Estimated by a model fitted to DFT

Calculations on C2/m Pt3Si(11-1) on Pm-3m BaMoO3(110) with ML-predicted r2SCAN+rVV10 yield a work of separation of 1.8 J/m².
With ML-predicted r2SCAN+rVV10, we obtain for Fm-3m LaTe(100) on I4/mcm Nb5Si3(100) a work of separation of 2 J/m².